Estimates, from a fitted model

# ML-estimated lowest direct gap [electron-volts]; ML-estimated thermal conductivity k [W/mK]
Co0.7Fe0.3SO4 (Cmcm, No. 63) is 3.16, 2.75
Ge3Bi2I9H18N3 is 2.13, 0.89
Au(SiP)3 is 1.36, 5.3
Fe(BaP)3 is 0.37, 1.04
PbGa6S10 is 3.36, 1.19
KHgP is 0.72, 2.06
Eu3P2Se9 is 1.44, 1.22
TiCu4S4 is 1.78, 1.78
PAu2Se2Br7 is 1.94, 0.56
Cs2AgBiBr3.89I2.11 is 2.39, 0.306
MoO4Te is 2.81, 2.32
Cd2Ga2Se5 is 1.52, 1.79
FeGe4P4 is 0.97, 5.0
SiGeMoSeS4 is 1.94, 2.49
Cs2AgBiBr1.1I4.9 is 2.06, 0.285
Li2Mn2Cr3Ni3O20 is 1.78, 3.78
Nb2SeS7 is 1.71, 2.92
Rb2AgBiBr6 is 2.64, 0.366
Si0.3Ge0.7S2 is 3.62, 3.06
Si0.059Ge0.926Sn0.012Au0.003 is 0.79, 8.0
Sn0.9Sb0.1S2 is 2.45, 2.18
SbH12C6Te2Br3 (P21/c, No. 14) is 3.00, 1.70
Cd2Si is 1.10, 7.4
In0.91Ga1.09O3 is 4.11, 16.1